Machine-learning estimates, not calculations

According to ML-estimated r2SCAN+rVV10, I4/mcm W2B(001) on Cmc21 Bi2GeO5(100) (remark: this method failed a lab check: work of separation) has a work of separation W_sep of 3.73 J m-2.